{"formula": "Ru", "sg": "P63/mmc, No. 194", "case": "Ag at infinite dilution", "xc": "ML-r2SCAN meta-GGA", "impurity solution energy relative to its pure element [eV]": 2.03}
{"formula": "WRe8Ir", "sg": "Amm2, No. 38", "xc": "ML-DFT (PBEsol)", "shear modulus [GPa]": 189}
{"formula": "KDyCdTe3", "sg": "Pca21", "xc": "ML-HSE06 hybrid DFT", "remark": "4f levels left out", "predicted band gap [eV]": 2.10}
{"formula": "amorphous Y71W29 oxide", "xc": "ML-r2SCAN with HSE06's shift", "remark": "a learned potential made the glass; this method failed a lab check", "predicted optical band gap (Tauc) [eV]": 4.34}
{"formula": "amorphous Sb63Ge19Al18 oxide", "xc": "ML-r2SCAN meta-GGA", "remark": "a learned potential made the glass", "static relative permittivity": 12.1}
{"formula": "Ca9La2Y4Sb12", "sg": "I-4", "xc": "ML-r2SCAN meta-GGA", "E_f [eV per atom]": -1.30}
{"formula": "Mg2CoSi2", "sg": "C2/m, No. 12", "case": "(13-1) surface", "xc": "ML-r2SCAN meta-GGA", "E_vac − EF [eV]": 4.03}
{"formula": "NaBe4P3", "sg": "Cmcm", "case": "Be and Na on each other's sites, charge: 0", "xc": "ML-r2SCAN meta-GGA", "site-exchange energy for two neighboring atoms [eV]": 2.78}
{"formula": "V/GaN(0001)", "xc": "ML-r2SCAN meta-GGA", "specific interfacial energy [J m⁻²]": -0.84}
{"formula": "Ir7La", "sg": "Fm-3m", "case": "(110) surface", "xc": "ML-r2SCAN meta-GGA", "E_vac − EF [eV]": 4.06}
{"formula": "Cmcm TiSi2(010) on Pnma GdScO3(110)", "xc": "ML-r2SCAN+rVV10 with HSE06 band edges", "remark": "this method failed a lab check; 4f levels left out", "n-type barrier height [eV]": 2.27}
{"formula": "TaY2Be2", "sg": "P4/mbm, No. 127", "xc": "ML-r2SCAN meta-GGA", "shear modulus [GPa]": 35.5}
{"formula": "La3NiAlS7", "sg": "P63, No. 173", "xc": "ML-r2SCAN meta-GGA", "incompressibility [GPa]": 59}
{"formula": "Zn11H28C33Br2N6", "sg": "Pm, No. 6", "case": "T = 300 K", "xc": "ML-r2SCAN meta-GGA", "κL (isotopically pure) [W/(m·K)]": 3.12}
{"formula": "Ca2Rh2GeTi", "sg": "P4mm, No. 99", "xc": "ML-r2SCAN meta-GGA", "incompressibility [GPa]": 65}
{"formula": "Mo5Mn6Si8", "sg": "Pnma, No. 62", "xc": "ML-r2SCAN meta-GGA", "incompressibility [GPa]": 178}